Estimates, from a fitted model

# ML-estimated lattice constant c [ångströms]; ML-estimated enthalpy of formation ΔH_f [eV/at.]; ML-estimated highest optical mode frequency [cm^-1]; ML-estimated modulus of rigidity [GPa]; ML-estimated volume per atom [Å^3]
CsInMo2O8 (P-3m1) 8.3 -2.06 972 15 19.48
RbYMo3S8 (P3m1) 11.3 -1.21 476 26 22.2
Fe1.05Te0.3Se0.7 (P4/nmm) 6.5 -0.29 276 19 20.2
BaSn(BO3)2 (R-3) 19.1 -2.68 1259 44 12.65
GdCrTeO6 (P-31c) 7.4 -2.36 733 70 12.51